According to ML-r2SCAN, NaV3O8 (C2221, no. 20) has a predicted energy gap of 2.2 eV.
At the ML-HSE06 with spin–orbit coupling level, the Ge0.4375Si0.5625/Ge0.28125Si0.71875 heterojunction, pseudomorphic on Si(001) (remark: this method failed a lab check) shows a valence band lineup (Si0.5625Ge0.4375 measured from Si0.71875Ge0.28125) of 0.2 eV.
At the ML-HSE06 level, the V_S defect in Ag2CdSiTe2S2 (C2, no. 5) (remark: further charges may be stable) shows a (1-/0) acceptor level above the valence band of 1.3 eV.
At the ML-r2SCAN level, Pb3Zn3In2TeO14 (P321, no. 150) shows a formation energy from the elements of -1.4 eV atom⁻¹.
According to ML-r2SCAN, La3Y2S5F5 (P-4, no. 81) has a static dielectric constant κ of 18.
At the ML-r2SCAN level, the Y3Cu11Si4(10-10) surface (P63/mmc, no. 194) shows a vacuum work function of 3.7 eV.
According to ML-r²SCAN+rVV10, amorphous 72Nb2O5-28Al2O3 (mol%) (remark: a learned potential made the glass) has a ρ of 4.0 g/cc.
According to ML-r²SCAN+rVV10 with HSE06 band edges, D022 NbGa3(101)/cubic PbSe(100) (remark: this method failed a lab check) has an electron Schottky barrier of -0.2 eV.